cubic ScSe(100) on monoclinic CuAl(10-1)
functional: ML-r2SCAN+rVV10
work function difference (ScSe minus CuAl): -1.41 eV

rhombohedral Ni<sub>3</sub>S<sub>2</sub>(01-12) on monoclinic CuAl(11-2)
functional: ML-r2SCAN+rVV10
work function difference (Ni<sub>3</sub>S<sub>2</sub> minus CuAl): 0.48 eV

P-6m2 TaN(10-11) on Fd-3m LaPt2(111)
functional: ML-r2SCAN+rVV10
work function difference (TaN minus LaPt<sub>2</sub>): 0.46 eV

L21 Co<sub>2</sub>FeAl(100) on cubic Laves phase ScNi<sub>2</sub>(111)
functional: ML-r2SCAN+rVV10
work function difference (Co<sub>2</sub>FeAl minus ScNi<sub>2</sub>): -0.27 eV

cubic LaMg(100) on bcc Nb(100)
functional: ML-r2SCAN+rVV10
work function difference (LaMg minus Nb): -0.99 eV

rhombohedral HgIn(01-12) on 1T-PdTe<sub>2</sub>(0001)
functional: ML-r2SCAN+rVV10
work function difference (HgIn minus PdTe<sub>2</sub>): -0.83 eV

Pmn21 WTe2(001) on Fd-3m LaPt2(111)
functional: ML-r2SCAN+rVV10
work function difference (WTe<sub>2</sub> minus LaPt<sub>2</sub>): 1.19 eV

bcc V(100) on orthorhombic CuTe(001)
functional: ML-r2SCAN+rVV10
work function difference (V minus CuTe): -0.78 eV

cubic Ca(110) on tetragonal ZrS(001)
functional: ML-r2SCAN+rVV10
work function difference (Ca minus ZrS): -0.33 eV

orthorhombic TaNi<sub>3</sub>(010) on hexagonal Ni<sub>3</sub>N(0001)
functional: ML-r2SCAN+rVV10
work function difference (TaNi<sub>3</sub> minus Ni<sub>3</sub>N): -0.54 eV

hexagonal TaB<sub>2</sub>(0001) on γ′-Cu<sub>3</sub>Al(021), fit 3
functional: ML-r2SCAN+rVV10
work function difference (TaB<sub>2</sub> minus Cu<sub>3</sub>Al): 0.10 eV

L12 NbRh<sub>3</sub>(100) on α-Ti<sub>2</sub>Se(100)
functional: ML-r2SCAN+rVV10
work function difference (NbRh<sub>3</sub> minus Ti<sub>2</sub>Se): 0.83 eV

P6/mmm NbAu2(10-10) on Fm-3m PtIn2(111)
functional: ML-r2SCAN+rVV10
work function difference (NbAu<sub>2</sub> minus PtIn<sub>2</sub>): -0.07 eV

monoclinic Co<sub>2</sub>Al<sub>9</sub>(001) on orthorhombic YGe<sub>3</sub>(010)
functional: ML-r2SCAN+rVV10
work function difference (Co<sub>2</sub>Al<sub>9</sub> minus YGe<sub>3</sub>): -0.27 eV

fcc Rh(111) on orthorhombic Co<sub>2</sub>Si(100)
functional: ML-r2SCAN+rVV10
work function difference (Rh minus Co<sub>2</sub>Si): 1.05 eV

cubic YH<sub>2</sub>(111) on cubic HfC(100)
functional: ML-r2SCAN+rVV10
work function difference (YH<sub>2</sub> minus HfC): -1.25 eV